Properties predicted by machine learning for possibly hypothetical materials (not simulated directly):

Q: What does ML-r²SCAN+rVV10 give for amorphous In52Al26As22 oxide (remark: a learned potential made the glass)?
A: The energy of formation ΔE_f is -2.1 eV atom⁻¹.

Task: estimate the ML-r²SCAN result for non-crystalline Cu-P-Mo (24 at.% P and 5 at.% Mo, balance Cu) (remark: a learned potential made the glass).
Answer: energy of formation ΔE_f 0.0 eV atom⁻¹

Task: estimate the ML-r²SCAN+rVV10 result for amorphous Bi80Si20 oxide (remark: a learned potential made the glass).
Answer: energy of formation ΔE_f -1.7 eV atom⁻¹

Task: estimate the ML-r²SCAN+rVV10 result for AlBSiON glass (18.1 at.% Al, 16.8 at.% B, 10.4 at.% Si, 17.5 at.% O and 37.2 at.% N) (remark: a learned potential made the glass).
Answer: energy of formation ΔE_f -1.7 eV atom⁻¹